At the ML-r²SCAN+rVV10 level, monoclinic InCoAgTe3 in Cm shows a centroid of the phonon DOS of 114 cm^-1.
At the ML-r²SCAN+U level, orthorhombic Sn2Sr2O5 in Pbam shows a centroid of the phonon DOS of 274 cm^-1.